{"formula": "W(110)/Sr-terminated orthorhombic perovskite-structured SrHfO3(101)", "xc": "ML-r2SCAN+rVV10", "remark": "this method failed a lab check", "ideal work of separation [J m⁻²]": 1.23}
{"formula": "Cd(0001) on TiB(101) (FeB structure)", "xc": "ML-r2SCAN+rVV10", "remark": "this method failed a lab check", "ideal work of separation [J m⁻²]": 1.98}
{"formula": "Cu(111) on ZrO2(101) (tetragonal zirconia structure)", "xc": "ML-r2SCAN+rVV10", "remark": "this method failed a lab check", "ideal work of separation [J m⁻²]": 0.92}
{"formula": "Y(0001)/TaN-terminated TaN(10−11) (tungsten carbide type)", "xc": "ML-r2SCAN+rVV10", "remark": "this method failed a lab check", "ideal work of separation [J m⁻²]": 3.35}
{"formula": "Co(0001)/anti-anatase-structured Mo2N(101)", "xc": "ML-r2SCAN+rVV10", "remark": "this method failed a lab check", "ideal work of separation [J m⁻²]": 3.68}
{"formula": "Cu3Au(111)/TaN-terminated ε-Fe2N-structured Ta2N(10−11)", "xc": "ML-r2SCAN+rVV10", "remark": "this method failed a lab check", "ideal work of separation [J m⁻²]": 2.46}
{"formula": "Ni(001)/Mn5Si3-structured Ti5Si3(10−10)", "xc": "ML-r2SCAN+rVV10", "remark": "this method failed a lab check", "ideal work of separation [J m⁻²]": 4.78}
{"formula": "Al(001)/rutile-structured MgF2(101)", "xc": "ML-r2SCAN+rVV10", "remark": "this method failed a lab check", "ideal work of separation [J m⁻²]": 0.37}
{"formula": "Pd(111) on HfN(001) (rock salt structure)", "xc": "ML-r2SCAN+rVV10", "remark": "this method failed a lab check", "ideal work of separation [J m⁻²]": 4.10}
{"formula": "Pt(111)/Ti-terminated 211 MAX-structured Ti2SnC(0001)", "xc": "ML-r2SCAN+rVV10", "remark": "this method failed a lab check", "ideal work of separation [J m⁻²]": 6.14}
{"formula": "Fe(110)/ruthenium diboride-structured OsB2(110)", "xc": "ML-r2SCAN+rVV10", "remark": "this method failed a lab check", "ideal work of separation [J m⁻²]": 4.65}
{"formula": "CuAu(101)/MnP-structured NiSi(111)", "xc": "ML-r2SCAN+rVV10", "remark": "this method failed a lab check", "ideal work of separation [J m⁻²]": 2.65}
{"formula": "Au(001)/rutile-structured MgF2(101)", "xc": "ML-r2SCAN+rVV10", "remark": "this method failed a lab check", "ideal work of separation [J m⁻²]": 0.45}
{"formula": "Tl(0001)/Ti-terminated 211 MAX-structured Ti2SC(0001)", "xc": "ML-r2SCAN+rVV10", "remark": "this method failed a lab check", "ideal work of separation [J m⁻²]": 2.44}
{"formula": "Pd(001)/BN(110) (zinc blende type)", "xc": "ML-r2SCAN+rVV10", "remark": "this method failed a lab check", "ideal work of separation [J m⁻²]": 1.79}
{"formula": "Al(001) on NaTaO3(010) (orthorhombic perovskite structure)", "xc": "ML-r2SCAN+rVV10", "remark": "this method failed a lab check", "ideal work of separation [J m⁻²]": 0.66}